Predictions of a model fitted to DFT for materials that may not exist.

1. GdAsS [Pnma], absolute temperature 300 K: ML-r²SCAN thermal-conductivity-weighted median phonon lifetime 11.1 ps
2. Rb2NaVI6 [C2/m], absolute temperature 300 K: ML-r2SCAN+U+rVV10 thermal-conductivity-weighted median phonon lifetime 4.06 ps
3. CsK3Ni2O4 [Immm], at 300 K: ML-r2SCAN+U thermal-conductivity-weighted median phonon lifetime 2.35 ps
4. Ba3ZnPtO6 [R-3c], absolute temperature 300 K: ML-r²SCAN thermal-conductivity-weighted median phonon lifetime 5.2 ps
5. Na6Zn14PbSe7O12 [P63], absolute temperature 300 K: ML-r²SCAN thermal-conductivity-weighted median phonon lifetime 11.2 ps
6. ZnAsS [Pnma], at 300 K: ML-r²SCAN thermal-conductivity-weighted median phonon lifetime 52 ps
7. Sm5B4N9 [Pbcm], absolute temperature 300 K: ML-r²SCAN thermal-conductivity-weighted median phonon lifetime 8.1 ps
8. Ra2Ag(BO3)2 [C2/m], at 300 K: ML-r²SCAN thermal-conductivity-weighted median phonon lifetime 8.2 ps
9. Sr2GeSe2S2 [Ama2], at 300 K: ML-r2SCAN+rVV10 thermal-conductivity-weighted median phonon lifetime 8.0 ps
10. Mg3BaTe4 [P-43m], absolute temperature 300 K: ML-r2SCAN+rVV10 thermal-conductivity-weighted median phonon lifetime 11.7 ps
11. Be3ZnTe4 [P-43m], absolute temperature 300 K: ML-r2SCAN+rVV10 thermal-conductivity-weighted median phonon lifetime 81 ps
12. NiAlCr4S8 [F-43m], at 300 K: ML-r²SCAN thermal-conductivity-weighted median phonon lifetime 32.7 ps